Surrogate-model predictions

Compound	Theory	Remark	W<sub>sep</sub> [J/m2]
film of Pt(001) on Ni<sub>2</sub>B(112) (CuAl2 type)	ML-predicted r²SCAN+rVV10	this method has passed no lab check, and failed one on pairs that react	4.27
Nb<sub>5</sub>Te<sub>4</sub>(100) (I4/m) on top of ScNiSb(110) (F-43m)	ML-predicted r²SCAN+rVV10	this method failed a lab check: work of separation	1.27
TaB<sub>2</sub>(10-11) (P6/mmm) on top of PbSe(110) (Fm-3m)	ML-predicted r²SCAN+rVV10	this method failed a lab check: work of separation	1.12
Ge(110) (Fd-3m) on top of HfO<sub>2</sub>(110) (Fm-3m)	ML-predicted r²SCAN+rVV10	-	0.97